Estimated by a model fitted to DFT

ML-predicted r²SCAN+rVV10 predicts that a Nb<sub>5</sub>B<sub>6</sub>(010) [Cmmm]/Rh<sub>2</sub>P(110) [Fm-3m] stack has a work of separation of 4.2 J/m².
ML-predicted r²SCAN+rVV10 predicts that a NiAl(110) [Pm-3m]/CuS<sub>2</sub>(110) [Pa-3] stack has a work of separation of 1.9 J/m².
ML-predicted r²SCAN+rVV10 predicts that a RbLaSe<sub>2</sub>(11-20) [R-3m]/Sr<sub>3</sub>V<sub>2</sub>O<sub>8</sub>(01-12) [R-3m] stack has a work of separation of 0.8 J/m².
ML-predicted r²SCAN+rVV10 gives a ScTe(10-10) [P6<sub>3</sub>/mmc]/BaCu<sub>2</sub>S<sub>2</sub>(101) [Pnma] stack (remark: this method failed a lab check: work of separation) a work of separation of 1.1 J/m².
ML-predicted r²SCAN+rVV10 gives P63/mmc Ta2AlC(0001) on Pm-3m YPd3(110) a work of separation of 4.5 J/m².
ML-predicted r²SCAN+rVV10 gives a Sc<sub>2</sub>C(01-11) [P-3m1]/ScPtSb(100) [F-43m] stack (remark: this method failed a lab check: work of separation) a work of separation of 2 J/m².
ML-predicted r²SCAN+rVV10 predicts that a Ca(100) [Fm-3m]/ZrRh<sub>3</sub>(100) [Pm-3m] stack has a work of separation of 3 J/m².
ML-predicted r²SCAN+rVV10 predicts that a WO<sub>3</sub>(001) [P4/nmm]/Cu<sub>2</sub>ZnSnS<sub>4</sub>(001) [I-4] stack has a work of separation of 0.6 J/m².
ML-predicted r²SCAN+rVV10 gives a MoSi<sub>2</sub>(101) [I4/mmm]/NiAl(110) [Pm-3m] stack a work of separation of 3.5 J/m².
ML-predicted r²SCAN+rVV10 gives F-43m AlAs(110) on Fd-3m Si(100) a work of separation of 1.9 J/m².
ML-predicted r²SCAN+rVV10 gives F-43m BAs(111)B on I41/amd ScPO4(100) a work of separation of 1.1 J/m².
ML-predicted r²SCAN+rVV10 predicts that I4/mcm CoSn2(101) on R3m MoS2(0001) (remark: this method failed a lab check: work of separation) has a work of separation of 0.3 J/m².
ML-predicted r²SCAN+rVV10 gives a TaP(001) [I4<sub>1</sub>md]/ZnP<sub>2</sub>(001) [P4<sub>3</sub>2<sub>1</sub>2] stack (remark: this method failed a lab check: work of separation) a work of separation of 2.7 J/m².
ML-predicted r²SCAN+rVV10 gives a SrHfO<sub>3</sub>(010) [Pnma]/NaInSe<sub>2</sub>(10-14) [R-3m] stack a work of separation of 1.1 J/m².
ML-predicted r²SCAN+rVV10 predicts that an Y<sub>4</sub>C<sub>5</sub>(100) [Pbam]/HfGeTe<sub>4</sub>(010) [Cmc2<sub>1</sub>] stack (remark: this method failed a lab check: work of separation) has a work of separation of 1 J/m².
ML-predicted r²SCAN+rVV10 gives a NbRu(111) [P4/mmm]/Pd<sub>4</sub>Se(001) [P-42<sub>1</sub>c] stack a work of separation of 4.8 J/m².
ML-predicted r²SCAN+rVV10 predicts that I41/amd LuVO4(100) on Cmcm InI(001) has a work of separation of 0.6 J/m².
ML-predicted r²SCAN+rVV10 predicts that a SmRh(110) [Pm-3m]/AlPO<sub>4</sub>(10-10) [P3<sub>1</sub>21] stack (remark: this method failed a lab check: work of separation) has a work of separation of 1.7 J/m².
ML-predicted r²SCAN+rVV10 predicts that Pm-3m MgPd(110) on F-43m InP(110) (remark: this method failed a lab check: work of separation) has a work of separation of 1.4 J/m².
ML-predicted r²SCAN+rVV10 gives a PtAl(110) [P2<sub>1</sub>3]/SrCl<sub>2</sub>(110) [Fm-3m] stack (remark: this method failed a lab check: work of separation) a work of separation of 0.9 J/m².
ML-predicted r²SCAN+rVV10 predicts that Pm-3m NdCd(111) on Fd-3m Ge(100) (remark: this method failed a lab check: work of separation) has a work of separation of 2.5 J/m².
ML-predicted r²SCAN+rVV10 gives a La<sub>2</sub>Pd<sub>2</sub>O<sub>5</sub>(100) [P4<sub>2</sub>/m]/MgAl<sub>2</sub>C<sub>2</sub>(0001) [P-3m1] stack a work of separation of 1.3 J/m².
ML-predicted r²SCAN+rVV10 gives a CoSn(10-10) [P6/mmm]/Nb<sub>5</sub>N<sub>6</sub>(10-10) [P6<sub>3</sub>/mcm] stack a work of separation of 3.1 J/m².
ML-predicted r²SCAN+rVV10 gives a film of Pt<sub>3</sub>Sn(111) on BaO-ended cubic perovskite-structured BaZrO<sub>3</sub>(001) (remark: this method failed a lab check: a work of adhesion's change between two substrates) a work of separation of 0.9 J/m².